orthorhombic BiTeO3At in Pnma
functional: ML-r²SCAN+D4
formation energy per atom: -1.00 eV atom⁻¹

SrSi(BO3)2 in R-3
functional: ML-r2SCAN
remark: without LO-TO splitting
ω_max(Γ): 1281 cm^-1

W3ReAl8 in Cmmm, (021) surface
functional: ML-r2SCAN
adsorption energy E_ads of H at the r2SCAN level: -0.72 eV

Sr4MnTiO8 in Cmmm, Mn and Ti on each other's sites, charge: 0
functional: ML-r²SCAN+U
antisite pair formation energy (nearby sites): 0.15 eV

Heusler Co2MnSn(100) on a tetragonal ZrH2(101) substrate
functional: ML-r²SCAN+rVV10
remark: this method failed a lab check
ideal work of separation (W_sep): 3.84 J/m2

trigonal FeTiZrSb2 in P-3
functional: ML-r2SCAN
average linear thermal expansivity at T = 300 K: 10.6 ppm/K

Mn3C2 in C2/m, (131) surface
functional: ML-RPBE
RPBE ΔE_ads(*O): -0.21 eV

monoclinic Ba8Sb4O17 in Cm
functional: ML-r2SCAN
hole eff. mass: 3.3 m_e

Sn(100)/PbWO4(101) (scheelite structure) interface
functional: ML-r²SCAN+rVV10 with HSE06 band edges
barrier height Φ_Bn: 1.87 eV

cubic Ag4NbZr(110) in F-43m
functional: ML-r2SCAN
surface energy γ: 1.40 J/m2

amorphous Si97Ta3 oxynitride with 14% N
functional: ML-r2SCAN
remark: a learned potential made the glass
energy of formation: -2.59 eV atom⁻¹

monolayer PbI2 on ZrSiTe
functional: ML-r²SCAN+rVV10 with HSE06 band edges
remark: this method failed a lab check
barrier height Φ_Bn: 0.71 eV

Mg27.1Ti14Ge1.3O57.6 glass
functional: ML-r²SCAN with HSE06's shift
remark: a learned potential made the glass; this method failed a lab check
estimated Tauc gap: 4.46 eV

Nb3S4 in P63/m
functional: ML-r2SCAN
average linear thermal expansivity at T = 300 K: 8.1 ppm/K

Pd2Pt2SbS3 in P-4m2
functional: ML-r2SCAN
Drude plasma energy ħΩ_p: 2.66 eV

monoclinic TiSiOF6 in Cc, fluorine diffusion via vacancies, ion charge: -1, path: the easiest
functional: ML-HSE06 on a learned potential's paths
migration energy ΔE_m: 0.50 eV